Estimated by a model fitted to DFT

* bcc Li(110) on tetragonal TaMoN(001): ML-r2SCAN+rVV10 work of separation 1.58 J/m²
* Pm-3m LaPb3(110) on Cmcm Fe3Al2Si4(010): ML-r2SCAN+rVV10 work of separation 2.22 J/m²
* delafossite PtCoO2(0001) on cubic TlBr(110): ML-r2SCAN+rVV10 (remark: this method failed a lab check: work of separation) work of separation 1.96 J/m²
* hexagonal Li3P(0001) on α-GaGeTe(0001): ML-r2SCAN+rVV10 work of separation 0.37 J/m²
* hexagonal Hf2S(0001) on tetragonal Ni3P(110): ML-r2SCAN+rVV10 work of separation 4.38 J/m²
* orthorhombic Te2SO7(110) on β-Mg2V2O7(001): ML-r2SCAN+rVV10 work of separation 0.68 J/m²
* R-3m RbNdO2(10-14) on Pnma GdGaO3(001): ML-r2SCAN+rVV10 work of separation 1.22 J/m²
* cubic TmAu(100) on monoclinic TiS3(001): ML-r2SCAN+rVV10 (remark: this method failed a lab check: work of separation) work of separation 2.98 J/m²
* rhombohedral Pt2Te3(0001) on hexagonal Hf5Si3(0001): ML-r2SCAN+rVV10 work of separation 2.09 J/m²
* cubic BaZrO3(110) on spinel ZnRh2O4(110): ML-r2SCAN+rVV10 work of separation 2.99 J/m²
* Si-terminated FeSi-type CoSi(111)/Re(0001) interface: ML-r2SCAN+rVV10 (remark: this method has passed no lab check, and failed one on pairs that react) work of separation 4.32 J/m²
* tetragonal NbPd3(001) on WC-type ZrTe(11-20): ML-r2SCAN+rVV10 work of separation 2.61 J/m²
* P4/nmm ZrS(001) on I4/mmm Hf3Te2(001): ML-r2SCAN+rVV10 work of separation 0.74 J/m²
* Im-3m Na(110) on C2/c LaNbO4(110): ML-r2SCAN+rVV10 (remark: this method failed a lab check: work of separation) work of separation 0.7 J/m²
* orthorhombic Ag3Sn(100) on tetragonal AgGaS2(110): ML-r2SCAN+rVV10 (remark: this method failed a lab check: work of separation) work of separation 0.79 J/m²
* tetragonal ZrH2(101) on cubic LaB6(111): ML-r2SCAN+rVV10 work of separation 1.83 J/m²